Values estimated by a neural network for known or invented materials (not first-principles results)

Within ML-r²SCAN, the (001) surface of GeTe2 in Pnma is found to have a surface energy per unit area of 0.09 J/m². Co0.9B0.06Zr0.04 glass was studied in ML-r²SCAN (remark: a learned potential made the glass; the modulus is about 15% above a fully relaxed glass's), where its Young's modulus of elasticity equals 155 GPa. a film of Cmcm BaPd(010) on P-1 In4Sn3O12(100) was studied in ML-r2SCAN+rVV10 (remark: this method failed a lab check), where its work of separation equals 1.99 J/m². Within ML-SCAN, NaPb2LaSrSe5 in Cm is found to have an enthalpy of formation of -1.52 eV/atom.